Surrogate-model predictions (not first-principles results).

La₂GaTe (space group Cmcm); ML-r2SCAN+rVV10; bulk modulus: 56 GPa
rhodium (111)/lithium metasilicate-structured lithium metasilicate (100) stack; ML-r2SCAN+rVV10 with HSE06 band edges; electron barrier: 3.65 eV
As₂S₃ (space group P1̄), Ge-on-As substitution (GeAs); ML-HSE06 hybrid DFT (remark: further charges may be stable); transition level above valence band (+1/0): 0.46 eV
YIn₂N₃ (space group P3̄m1), C-on-N substitution (CN); ML-HSE06 hybrid DFT (remark: further charges may be stable); transition level above valence band (+1/0): 0.47 eV
MgLa on InGaP2(110); ML-r2SCAN with HSE06 band edges (remark: this method failed a lab check); electron barrier: 0.75 eV
MnSb₂F₈ (space group C2/m); ML-HSE06 hybrid DFT; predicted band gap: 5.09 eV
a-Te-S-Ga (22 at.% S and 17 at.% Ga, balance Te); ML-r2SCAN+rVV10 (remark: a learned potential made the glass); Young's modulus: 23.0 GPa
Co₂MnK (space group P321); ML-r2SCAN meta-GGA; energy of formation: 0.26 eV/atom
arsenic (011̄2) contact to 1L zirconium disulfide; ML-r2SCAN+rVV10 with HSE06 band edges (remark: this method failed a lab check); electron barrier: 0.27 eV
a-Se-Co (38 at.% Co, balance Se); ML-r2SCAN+rVV10 (remark: a learned potential made the glass); Young's modulus: 39.7 GPa
Co-Fe-B metallic glass (26 at.% Fe and 14 at.% B, balance Co); ML-r2SCAN meta-GGA (remark: a learned potential made the glass); formation energy: 0.04 eV/atom
NiGa₂SiO₆ (space group C2/c); ML-r2SCAN+U; energy of formation: -2.22 eV/atom
YZrRuIr (space group P4mm); ML-r2SCAN meta-GGA; bulk modulus: 159 GPa
amorphous Sb7Si4Se83S6; an ML model of a learned potential; density: 4.06 g/cm³
junction between AlGaN (Al content 18.75%) and In₀.₁₂₅Al₀.₅Ga₀.₃₇₅N, strained to ZnO (0001); ML-HSE06 with spin–orbit coupling (remark: this method failed a lab check); electron barrier from the first layer into the second: 0.03 eV
TiGa3 on InP(001); ML-r2SCAN with HSE06 band edges (remark: this method failed a lab check); electron barrier: 0.31 eV
Ba₂La₁₅Al₂InPd₄ (space group R3̄m); ML-r2SCAN meta-GGA; energy of formation: -0.38 eV/atom
SnZn₂ (space group P6₃/mmc); ML-r2SCAN meta-GGA; mean linear thermal expansion at 300 K: 22.1 ppm/K
Ni₉Zn₂Al (space group P4/mmm), (101) facet; ML-r2SCAN meta-GGA; work function: 4.49 eV
Cs₂AgPBr₆ (space group Fm3̄m); ML-r2SCAN+rVV10; mean electron mass: 0.245 m_e
NiFe₂O₄ (space group Pnma); ML-DFT (PBEsol) (remark: without LO-TO splitting); top optical phonon: 654 cm-1
amorphous hafnium oxide/Ti₃Zr interface, with 4.5 O/nm² at the interface; ML-r2SCAN meta-GGA (remark: a learned potential made the glass; this method failed a lab check); effective work function: 3.58 eV
Ca2Sn3Hg4S12 (space group P21); ML-r2SCAN+rVV10; bulk modulus: 32.1 GPa
KTlCdSe₃ (space group Cc), (101) facet, from the bulk band edges; ML-HSE06 hybrid DFT; ionization energy: 5.61 eV